# Values estimated by a neural network for real and hypothetical materials (not simulated directly)

[ML-r2SCAN meta-GGA] Li6HfZrO7 in P-6m2: predicted direct-gap volume deformation potential aV = -0.26 eV
[ML-r²SCAN+rVV10] AgZrF₇ in #14: predicted direct-gap volume deformation potential aV = -0.48 eV